Surrogate-model predictions

Crystal & Space group & Case & Method & Remark & Result \\
\hline
bixbyite In2O3 & - & Be on In's site next to Zn on In's site & ML-predicted HSE06 & - & binding energy (positive if they attract) (Be_In(+1) + Zn_In(-1) → Be_In–Zn_In(0)) 1.05 eV \\
bulk 2H-WSe2 & - & Ru_i in the +1 charge state & ML-r2SCAN & - & migration barrier 1.36 eV \\
A-La2O3 & - & single F atom replacing O directly beside the B_La substitutional defect & estimated HSE06 & - & binding energy with the Fermi level at the conduction band's bottom 0.78 eV \\
β-Ga2O3 & C2/m & Mn at a Ga site next to a Li atom at an interstitial site & ML-HSE06 & - & charge-neutral pair binding energy 2.01 eV \\
tetragonal SrTiO3 & I4/mcm & nearest-neighbor pair of a N_i interstitial and a vacant Ti site & surrogate HSE06 & shallow levels aren't counted & -2/-3 ionization level above the VBM 2.05 eV \\
cubic Sc2O3 & Ia-3 & interstitial Cu adjacent to Ni on the Sc sublattice & ML-estimated HSE06 & - & complex binding energy, Ni_Sc(+1) + Cu_i(+2) → Ni_Sc–Cu_i(+3) 0.21 eV \\
wurtzite GaN & - & Co_i defect and P occupying one N site on neighbouring sites & ML-estimated HSE06 & - & binding energy for all-neutral constituents 0.2 eV \\
SiC & F-43m & Ni hopping via vacancies, 3C, on Si's site, paired with a vacancy of Si, charge 0 & ML-estimated r2SCAN & - & energy barrier for diffusion (excluding formation) 4.58 eV \\